Surrogate-model predictions

According to estimated HSE06, Ti on Si's site next to interstitial Cl in 4H-SiC (P63mc) (remark: shallow levels aren't counted) has a ε(0/-1) above the valence band maximum of 2.5 eV.